Values estimated by a neural network:

We ran ML-r2SCAN+rVV10 with HSE06 band edges on Sn on In's site in InGaS3 [Cmc21] (remark: further charges may be stable) and found that its E(+/0) - E_VBM is 2.01 eV.